Predictions of a model fitted to DFT for real and hypothetical materials (not calculations):

Calculations on Gd2Pa2C2Cl5 (I-42m, no. 121) with ML-DFT-r2SCAN yield a predicted electronic band gap of 0.00 eV.